Machine-learning estimates, not calculations

compound; space group; system; functional; remark; result
4H-SiC; -; nearest-neighbor pair of a lithium interstitial and a N_C substitution; ML-HSE06; -; stabilization energy of the pair in N_C(+1) + Li_i(+1) → N_C–Li_i(+2) -0.47 eV
In2O3; -; +2 state of the interstitial C atom, bixbyite; ML-predicted r2SCAN; -; migration barrier 1.56 eV
monoclinic HfO2; -; Y occupying one Hf site paired with Cu substituting for Hf at nearest-neighbour distance; ML-HSE06; shallow levels aren't counted; transition level for 0/-1 relative to the VBM 0.89 eV
zinc-blende GaP; -; F on P's site next to interstitial Ni; surrogate HSE06; shallow levels aren't counted; energy of the 0/-2 transition below the conduction band bottom 0.34 eV
beta-Ga2O3; C2/m; In_Ga substitution paired with a Be_i interstitial; ML-HSE06; -; pair binding energy (In_Ga(0) + Be_i(+2) → In_Ga–Be_i(+2)) 0.02 eV
CdTe; -; interstitial N atoms [-1], zinc-blende; estimated r2SCAN; -; activation energy for migration 0.9 eV
diamond cubic Si; -; substitutional Sb atom complexed with interstitial vanadium; surrogate DFT-HSE06; -; binding energy Eb for Sb_Si⁺ + vanadiumᵢ⁰ + e⁻ -> (Sb_Si-vanadiumᵢ)⁰ (positive if bound) 0.34 eV
molybdenite (MoS2); P63/mmc; Be_Mo-V_S pair; ML-HSE06; shallow levels aren't counted; transition level above valence band (-2/-3) 1.33 eV
rutile GeO2; -; Nb on Ge's site next to interstitial H; ML-estimated HSE06; -; pair binding energy (Nb_Ge(+1) + H_i(+1) + 2 e⁻ → Nb_Ge–H_i(0)) 0.09 eV
C; Fd-3m; vanadium (V, which isn't a vacancy) on C's site next to interstitial Ni; ML-predicted HSE06 hybrid DFT; -; complex binding energy for (vanadium_{C}-Ni_{i}) (q = 0) formed from vanadium_{C} (q = 0) + Ni_{i} (q = 0) (positive means attraction) 1.65 eV
bixbyite Sc2O3; -; fluorine on the oxygen site paired with substitutional manganese on the scandium sublattice; estimated HSE06; shallow levels aren't counted; +2/+1 ionization level above the VBM 1.47 eV
diamond-cubic Ge; Fd-3m; Bi on Ge's site next to a vacancy of Ge; estimated HSE06; -; binding energy of the pair in charge state -1 1.48 eV
crystalline InGaZnO4, with Ga and Zn ordered in rows; -; W atom at an interstitial site in charge state +2; surrogate r2SCAN; -; energy barrier for diffusion (excluding formation) 1.24 eV
θ-Al2O3; -; Cu atom at an interstitial site beside substitutional F on the O sublattice; estimated HSE06; -; binding energy with the Fermi level at the conduction band's bottom 1.09 eV
2H-WSe2; -; In on W's site next to P on Se's site; ML-predicted HSE06; shallow levels aren't counted; position of the 0/-1 level above the VBM 0.36 eV
ZnTe; -; As interstitial in charge state -1, zinc-blende; ML-predicted r2SCAN; -; diffusion barrier 0.58 eV
HfZrO4; Pc; interstitial Li next to an O interstitial, an ordered alloy; estimated HSE06; -; binding energy (positive if they attract) (between neutral defects) 2.86 eV
La2O3; P-3m1; Br interstitial in charge state -1, hexagonal; surrogate r2SCAN; -; activation energy for migration 0.92 eV
zinc-blende InP; -; Al-on-In substitution with a single Ti atom replacing In as its nearest neighbour; ML-HSE06; -; pair binding energy for a Fermi level at the valence band's top -0.05 eV
wurtzite AlN; P63mc; Be_i defect and the Fe-on-Al substitution on neighbouring sites; ML-HSE06; -; reaction energy gain for Fe_Al(0) + Be_i(+2) → Fe_Al–Be_i(+2) 0.2 eV
rutile SnO2; P42/mnm; nearest-neighbour configuration of the P-on-O substitution and Nb occupying one Sn site; surrogate HSE06; shallow levels aren't counted; transition level below conduction band (+6/+4) 1.86 eV
α-BeO; -; nearest-neighbour pair of Te occupying one O site and the C interstitial; surrogate HSE06; shallow levels aren't counted; charge transition level (-1/-2) below the conduction band minimum 3.18 eV
ZnS; -; interstitial Pd [0], zinc-blende; ML-r2SCAN; -; migration barrier 0.54 eV
tetragonal SrTiO3; -; C on Sr's site next to Cu on Sr's site; estimated HSE06; shallow levels aren't counted; location of ε(+3/+2) above the valence band edge 0.57 eV